A fitted model's guesses (not calculations):

ML-r²SCAN+rVV10 run on melt-quenched amorphous Si0.57Ba0.33Y0.1O0.695N0.617 (remark: a learned potential made the glass) finished: Young's modulus = 81 GPa
ML-r²SCAN+rVV10 run on amorphous B65Zr13Mg13Si9 oxynitride with 32% N (remark: a learned potential made the glass) finished: Young's modulus = 84 GPa
ML-r²SCAN+rVV10 run on melt-quenched amorphous Bi21As17Te32Se30 (remark: a learned potential made the glass) finished: Young's modulus = 20.0 GPa
ML-r²SCAN+rVV10 run on amorphous Hf70Si20Nb10 oxide (remark: a learned potential made the glass) finished: Young's modulus = 119 GPa